* CdIn2S4 [I-4]: ML-r2SCAN meta-GGA G-modulus 16.0 GPa
* Ge(100) covered by RuTe2(111): ML-r2SCAN+rVV10 with HSE06 band edges VBO (RuTe2 relative to Ge) -1.09 eV
* glassy CoMnC (atomic ratio Co:Mn:C = 69:26:5): ML-r2SCAN meta-GGA (remark: a learned potential made the glass) mass density 7.99 g cm⁻³
* Ca2Sc4Zn5SeS12 [I-42d]: ML-r2SCAN meta-GGA (remark: without LO-TO splitting) highest Γ-point phonon frequency 370 cm^-1
* P-3m1 SrMg2N2(10-11) on P63/mmc MoTe2(0001), fit 2: ML-r2SCAN+rVV10 with HSE06 band edges VBO (SrMg2N2 relative to MoTe2) 0.47 eV
* Sc2RuGe2 [C2/m]: ML-r2SCAN meta-GGA predicted bandgap 0.00 eV
* Ca0.6Zr0.4O1.4 on Si: ML-r2SCAN with hybrid band edges (remark: a learned potential made the glass; this method failed a lab check) CBO (Ca0.6Zr0.4O1.4 relative to Si) 1.50 eV
* Sn10H5BrO3 [P21/m]: ML-r2SCAN+rVV10 effective mass of holes 0.52 m0
* In2Te5 (20-1) [C2/m]: ML-r2SCAN+rVV10 ionisation energy 5.13 eV
* 1L-antimonene/Td-WTe2 interface: ML-r2SCAN+rVV10 unrelaxed work of separation W_sep 0.23 J m⁻²
* Sr10Ho5P4Ir3 [Cmmm]: ML-r2SCAN meta-GGA G-modulus 19.0 GPa
* LaOF(101)/TaN(10-11) [P-6m2] junction: ML-r2SCAN+rVV10 (remark: this method failed a lab check) work of separation (WoS) 2.21 J m⁻²
* Mo8P5/AlGaN2(10-10) interface: ML-r2SCAN meta-GGA interfacial energy γ 1.92 J m⁻²
* LuPdSi [Pnma]: ML-r2SCAN+rVV10 predicted bandgap 0.00 eV
* La7Al [I4/m]: ML-r2SCAN meta-GGA intraband plasma frequency 2.74 eV
* Ba11Li2P16 [I41]: ML-r2SCAN+rVV10 effective mass of holes 2.46 m0